Q: What does ML-r²SCAN give for the (10-10) surface of Cu3Ir4V2 [P-3m1]?
A: The electron work function is 4.75 eV.

Q: What does ML-r2SCAN+rVV10 give for melt-quenched amorphous Ga–Sb–Te (21 at.% Ga, 8 at.% Sb and 71 at.% Te) (remark: a learned potential made the glass)?
A: The mass density is 5.54 g/cm3.

Task: estimate the ML-r²SCAN result for V12Ga3Al [Pmmm].
Answer: plasma frequency 2.05 eV

Q: What does ML-r²SCAN give for Rh2SrZn3 [P2_1/c]?
A: The plasma frequency is 2.50 eV.

Q: What does ML-r2SCAN+rVV10 give for two-layer BaBiSe2F (remark: this method failed a lab check)?
A: The work of separation W_sep is 0.324 J m⁻².

Q: What does ML-r2SCAN+rVV10 give for Cd8Cu16Se32Sn7Zr [I-42m]?
A: The heat of formation is -0.46 eV per atom.

Task: estimate the ML-r2SCAN+rVV10 result for ZnCO3·5H2O [P1].
Answer: estimated electronic band gap 4.77 eV

Task: estimate the ML-r2SCAN+rVV10 result for C8H17NSSi [P-1].
Answer: effective mass of electrons 3.9 m_0